Surrogate-model predictions

Within ML-r2SCAN+rVV10, P-3m1 Ta2C(0001) deposited on Pnma NiSi(011) is found to have a separation work of 4.92 J/m². Within ML-r2SCAN+rVV10, Cmcm HfGe2(021) on P4/mmm FePt(001) is found to have a separation work of 3.63 J/m². P6422 TaSi2(0001) deposited on P63/mmc Zr2N2S(0001) was studied in ML-r2SCAN+rVV10 (remark: this method failed a lab check: work of separation), where its separation work equals 2.11 J/m². Within ML-r2SCAN+rVV10, Pm-3m Cu3Au(100) deposited on F-43m CdS(100) (remark: this method failed a lab check: work of separation) is found to have a separation work of 2.06 J/m². Cmcm YGe3(001) on P-3m1 Sm2O2S(0001) was studied in ML-r2SCAN+rVV10 (remark: this method failed a lab check: work of separation), where its separation work equals 1.2 J/m². R-3 Mo3Te4(01-12) deposited on P213 PdGa(110) was studied in ML-r2SCAN+rVV10, where its separation work equals 1.19 J/m². Within ML-r2SCAN+rVV10, I4/mmm In(001) deposited on C2/m CuNbO3(110) (remark: this method failed a lab check: work of separation) is found to have a separation work of 0.59 J/m². Within ML-r2SCAN+rVV10, Ba(110) on Sr2TiO4(001) (K2NiF4 structure) (remark: this method failed a lab check: a work of adhesion's change between two substrates) is found to have an ideal work of separation (W_sep) of 0.69 J/m². Within ML-r2SCAN+rVV10, R-3m Ti5Al2C3(0001) deposited on I4/mcm Ni2B(101) is found to have a separation work of 4.97 J/m². Cmcm Sr3Sn2O7(100) on F-43m BeTe(110) was studied in ML-r2SCAN+rVV10, where its separation work equals 0.71 J/m². Within ML-r2SCAN+rVV10, F-43m CdTe(111)A deposited on Immm RbO(011) is found to have a separation work of 0.32 J/m². P4/mmm FePd(101) deposited on R-3m Pt3Te4(0001) was studied in ML-r2SCAN+rVV10, where its separation work equals 1.6 J/m². Within ML-r2SCAN+rVV10, P4/mmm CoPt(001) deposited on I-42d CuInS2(110) (remark: this method failed a lab check: work of separation) is found to have a separation work of 2.34 J/m². Within ML-r2SCAN+rVV10, Pm-3m TbHg(100) on Cmcm ZrSi2(021) is found to have a separation work of 2.83 J/m². CuPd(110) on Mo-ended SrMoO3(001) (cubic perovskite structure) was studied in ML-r2SCAN+rVV10 (remark: this method has passed no lab check, and failed one on pairs that react), where its ideal work of separation (W_sep) equals 2 J/m². Within ML-r2SCAN+rVV10, P63/mmc Zn(0001) deposited on P-3m1 AgScSe2(10-12) (remark: this method failed a lab check: work of separation) is found to have a separation work of 0.71 J/m². Within ML-r2SCAN+rVV10, Fm-3m NaI(110) deposited on P63/mmc LiO(10-12) is found to have a separation work of 0.77 J/m². I-4 Cu2ZnSnS4(100) deposited on Pm-3m K3AuO(100) was studied in ML-r2SCAN+rVV10, where its separation work equals 1.22 J/m². Within ML-r2SCAN+rVV10, TiN(001) on RhSi(110) (FeSi structure) (remark: this method has passed no lab check, and failed one on pairs that react) is found to have an ideal work of separation (W_sep) of 1.72 J/m². Within ML-r2SCAN+rVV10, Fm-3m Ag(100) deposited on Pa-3 MgTe2(100) (remark: this method failed a lab check: work of separation) is found to have a separation work of 0.82 J/m². Within ML-r2SCAN+rVV10, Pnma PtGe(011) deposited on P63/mmc Ta2AlC(0001) is found to have a separation work of 3.7 J/m². Within ML-r2SCAN+rVV10, Fm-3m Au(111) deposited on P-62m SrP(10-10) (remark: this method failed a lab check: work of separation) is found to have a separation work of 1.75 J/m². Within ML-r2SCAN+rVV10, P-3m1 Sm2O2Se(01-11) deposited on P63mc PbI2(0001) [4H polytype] is found to have a separation work of 0.15 J/m². P63/mmc RhTe(10-10) deposited on Pm-3m LaZn(100) was studied in ML-r2SCAN+rVV10, where its separation work equals 2.42 J/m². Within ML-r2SCAN+rVV10, P-6m2 WC(10-11) deposited on P4/nmm BiOCl(001) (remark: this method failed a lab check: work of separation) is found to have a separation work of 0.94 J/m². Within ML-r2SCAN+rVV10, Zr(0001) on SnO(001) (litharge structure) (remark: this method failed a lab check: a work of adhesion's change between two substrates) is found to have an ideal work of separation (W_sep) of 1.53 J/m². I-4 ZnGa2Se4(100) on I-42m Cu2WS4(001) was studied in ML-r2SCAN+rVV10, where its separation work equals 0.19 J/m². Within ML-r2SCAN+rVV10, Pm-3m BaMoO3(100) deposited on I41/amd YSi2(001) is found to have a separation work of 2.37 J/m². Within ML-r2SCAN+rVV10, Fm-3m Au(100) deposited on Fm-3m Pt(100) is found to have a separation work of 3.37 J/m². Within ML-r2SCAN+rVV10, the Mg(0001)–Al-terminated Ti2AlN(0001) interface (remark: this method has passed no lab check, and failed one on pairs that react) is found to have an ideal work of separation (W_sep) of 1.55 J/m². Within ML-r2SCAN+rVV10, Pm-3m TmAu(110) on P42/mnm IrO2(110) is found to have a separation work of 4 J/m². R32 Ni3S2(10-11) deposited on Pm-3m CoAl(111) was studied in ML-r2SCAN+rVV10, where its separation work equals 2.87 J/m².